Surrogate-model predictions

With ML-predicted r2SCAN+rVV10, we obtain for P6/mmm ZrB2(10-11) deposited on Pmmn Ag3Sn(001) an ideal work of separation of 2.05 J m⁻².
With ML-predicted r2SCAN+rVV10, we obtain for Pmmn TaNi3(010) on Pm-3n Mo3Ga(110) an ideal work of separation of 5.56 J m⁻².
With ML-predicted r2SCAN+rVV10, we obtain for Pm-3m YAg(100) on Pnma PdGe(011) an ideal work of separation of 3.1 J m⁻².
With ML-predicted r2SCAN+rVV10, we obtain for P4/mmm Sr2Nb5O9(001) deposited on P-3m1 CaMg2Sb2(0001) (remark: this method failed a lab check: work of separation) an ideal work of separation of 1.25 J m⁻².
Calculations on Li(110) on a SrMoO4(112) substrate with ML-predicted r2SCAN+rVV10 (remark: this method failed a lab check: a work of adhesion's change between two substrates) yield an ideal work of separation of 1.15 J m⁻².
With ML-predicted r2SCAN+rVV10, we obtain for P63/m LaBr3(10-10) on F-43m ZnSe(111)A an ideal work of separation of 0.24 J m⁻².
With ML-predicted r2SCAN+rVV10, we obtain for Li(110) on a RuB2(110) substrate (remark: this method has passed no lab check, and failed one on pairs that react) an ideal work of separation of 2.72 J m⁻².
With ML-predicted r2SCAN+rVV10, we obtain for Pmmn RuB2(001) deposited on Pnma PtSi(011) an ideal work of separation of 3.11 J m⁻².
Calculations on Cmcm BaPd(010) on Cmcm ScGe(111) with ML-predicted r2SCAN+rVV10 yield an ideal work of separation of 0.98 J m⁻².
Calculations on Fm-3m TaC(100) deposited on I4/mcm Hf2Si(101) with ML-predicted r2SCAN+rVV10 yield an ideal work of separation of 3.17 J m⁻².
Calculations on Fm-3m PrH2(110) on Im-3m K(110) with ML-predicted r2SCAN+rVV10 yield an ideal work of separation of 0.46 J m⁻².
Calculations on P63/mmc Ti3SiC2(0001) deposited on R-3m As(0001) with ML-predicted r2SCAN+rVV10 yield an ideal work of separation of 2.63 J m⁻².
With ML-predicted r2SCAN+rVV10, we obtain for P4/mmm MnAl(001) deposited on P6/mmm YSi2(11-20) an ideal work of separation of 2.83 J m⁻².
Calculations on I-43d Y2C3(100) deposited on Pmmm KAuO2(010) with ML-predicted r2SCAN+rVV10 (remark: this method failed a lab check: work of separation) yield an ideal work of separation of 1.3 J m⁻².
Calculations on Pa-3 PdSb2(111) deposited on R-3m Bi(0001) with ML-predicted r2SCAN+rVV10 yield an ideal work of separation of 1.18 J m⁻².
Calculations on CuPd(110) on an ε-TaN-structured TaN(10−11) substrate with ML-predicted r2SCAN+rVV10 (remark: this method has passed no lab check, and failed one on pairs that react) yield an ideal work of separation of 3.17 J m⁻².